Surrogate-model predictions

| compound | functional | remark | ideal work of separation (W_sep) [J/m²] |
|---|---|---|---|
| P4/mmm FeNi(101) on P-62m Pd2Si(0001) | estimated r2SCAN+rVV10 | - | 3.5 |
| AlN (10-10)/MgWO4 (010) interface | estimated r2SCAN+rVV10 | - | 2 |
| Fm-3m LaSb(100) on I-42m V3S(110) | estimated r2SCAN+rVV10 | - | 1.7 |
| Ibam SiS2(110) on I4/mmm BaO2(001) | estimated r2SCAN+rVV10 | - | 0.2 |
| HfTe2 (0001)/KDyS2 (0001) interface | estimated r2SCAN+rVV10 | this method failed a lab check: work of separation | 0.3 |
| ZrB2 (11-20)/RuO2 (101) interface | estimated r2SCAN+rVV10 | - | 3.9 |
| Pm-3m Ni3Si(111) on I4/mmm MoSi2(101) | estimated r2SCAN+rVV10 | - | 4.1 |
| Fm-3m LaSe(100) on P6/mmm YCo5(0001) | estimated r2SCAN+rVV10 | - | 2.6 |